Properties predicted by machine learning for possibly hypothetical materials (not simulated directly)

[ML-r2SCAN+rVV10] non-crystalline Si-La-O-N (cation ratio Si:La = 72:28, N/(N+O) = 0.8) (remark: a learned potential made the glass): elastic modulus = 147 GPa